# Learned estimates of DFT results (not calculations)

ML-r2SCAN+rVV10 with HSE06 band edges run on HgZn2Se3 (Cc), Li on Zn's site (remark: further charges may be stable) finished: (−/0) level relative to the valence band maximum = 0.01 eV
ML-r2SCAN run on film of Ta3Sc on a-Al2O3, interfacial oxygen 7 nm⁻² (remark: a learned potential made the glass) finished: unrelaxed interfacial separation energy per unit area = 2.49 J/m2
ML-r2SCAN and HSE06 run on rhombohedral ZrMgF6 (R-3, No. 148) finished: static dielectric constant κ = 5.74
ML-r2SCAN+rVV10 with HSE06 band edges run on film of cubic TaN (100) on Mg2V2O7 (001) (remark: this method failed a lab check) finished: ΦBn = 0.46 eV
ML-r2SCAN+rVV10 run on Sb(0001) on BaF2(110) (fluorite structure) (remark: this method failed a lab check) finished: reversible work per unit area to separate the interface into two free surfaces = 0.19 J/m2
ML-r2SCAN run on IrSi on a Ga2AsSb (001) substrate finished: interface energy = 1.15 J/m2
ML-r2SCAN+rVV10 with HSE06 band edges run on Sn (100)/monolayer ZrS2 junction (remark: this method failed a lab check) finished: ΦBn = 0.32 eV
ML-r2SCAN run on orthorhombic ZnFeHf3 (Cmcm, No. 63) finished: ωp = 2.64 eV
ML-r2SCAN run on IrSn2 on a diamond (100) substrate finished: interface energy = 4.53 J/m2
ML-r2SCAN run on monoclinic NbTaO2N2 (C2/m, No. 12) finished: predicted energy gap = 2.27 eV
ML-r2SCAN+rVV10 run on tetragonal Be2RbCl5 (I-4, No. 82) finished: CBM effective mass = 0.45 m₀
ML-HSE06 + spin-orbit coupling run on AlAs/In0.0625Al0.125Ga0.8125As on GaAs(001) (remark: this method failed a lab check) finished: conduction band offset Ec(second layer) − Ec(first layer) = -0.07 eV